About these data: all values are estimated by a machine-learned model of the named method and are neither calculated nor measured. Some random noise has been added.

The dopant segregation energy (positive if the dopant prefers the semiconductor interior to every interface site) that surrogate r2SCAN assigns to interstitial Li at the plane of contact between Pt2Sn3 and Si(110) (remark: an idealized interface) is -1.1 eV.
This section concerns a single Au interstitial at the interface between NiGa and Si(111) (remark: an idealized interface), whose interfacial segregation energy in surrogate r2SCAN is -2.1 eV.
The surrogate r2SCAN value of the interface segregation energy (lowest-energy interface site minus semiconductor bulk site) for an interface between CuAl2 and Si(001) containing one Cl atom in an interstitial position (remark: an idealized interface) is -4.0 eV.
In this work, the segregation energy (final minus initial energy as the dopant leaves the semiconductor interior for the best interface site) for one Si atom in place of a host Ge atom in the interfacial region of NiGa/Ge(001) (remark: an idealized interface) at the surrogate r2SCAN level is -0.45 eV.
For the segregation energy (best interface site versus semiconductor bulk, negative values favour pile-up) for an interface between Pd2Ge (Fe2P type) and SiGe(001) containing the Sn_Si substitutional defect (remark: an idealized interface), the surrogate r2SCAN value is -0.7 eV.
The table lists the surrogate r2SCAN best-site segregation energy (interface minus semiconductor interior) for Mg occupying one Si site at the junction of Nb3Ga and Si(111) (remark: an idealized interface) as -3.58 eV.
Surrogate r2SCAN puts the segregation energy (negative when the best interface site is more stable than a site inside the semiconductor) for Hf3Ge2 on Ge(110) with interstitial Sc at the interface (remark: an idealized interface) at about -2.9 eV.
Going by surrogate r2SCAN, the energy of segregation (dopant at the optimal interface site minus dopant in the semiconductor) for an interstitial Ag atom at the interface between amorphous SnO2 and Si(001) (remark: an idealized interface; a learned potential made the glass) should be about -2.4 eV.
The entry for an interface between YSn3 and Ge(001) containing Zn at an interstitial site (remark: an idealized interface) records the surrogate r2SCAN segregation energy (minimum dopant energy over interface sites minus its energy within the semiconductor) as about -2.1 eV.
We consider the Ni interstitial at the buried interface of RuZn3-covered Si(001) (remark: an idealized interface), for which the surrogate r2SCAN segregation energy is -1.4 eV.
With surrogate r2SCAN, the segregation energy per atom (most stable interface position minus a position inside the semiconductor) for an interface between Nb4N5 and Si(001) containing the Be-on-Si substitution (remark: an idealized interface) is -1.66 eV.
With exchange and correlation described by surrogate r2SCAN, the segregation energy per atom (most stable interface position minus a position inside the semiconductor) for a single Ni interstitial at the buried interface of Sr5Ge3 (relaxed from COD 8101451)-covered Si(110) (remark: an idealized interface) is about -1.4 eV.
If you need the interface segregation energy (referenced to the dopant inside the semiconductor, negative if the best interface site attracts it) for an interstitial Pt atom at the interface between LaPd3 (relaxed from COD 1523422) and Si(001) (remark: an idealized interface), surrogate r2SCAN gives -2.71 eV.
Surrogate r2SCAN puts the segregation energy per dopant atom for a single F interstitial placed at the Al-on-Si(111) interface (remark: an idealized interface) at -1.9 eV.
With surrogate r2SCAN, the interface segregation energy (referenced to the dopant inside the semiconductor, negative if the best interface site attracts it) for the Sn-on-Ge substitution at the plane of contact between Nb3Ge and Ge(111) (remark: an idealized interface) is -0.1 eV.
Turning to interstitial Pt at the interface of Ga on Si(111) (remark: an idealized interface), the surrogate r2SCAN minimum segregation energy (interface minus semiconductor interior, at the most favourable site) amounts to -2.52 eV.
Surrogate r2SCAN puts the segregation energy (final minus initial energy as the dopant leaves the semiconductor interior for the best interface site) for the Ta interstitial at the interface that Si(001) forms with Bi (arsenic type) (remark: an idealized interface) at -0.7 eV.
Using surrogate r2SCAN, we find that the segregation energy for Cu at an interstitial site at the WSi2/SiGe(001) interface (remark: an idealized interface) is about -2.03 eV.
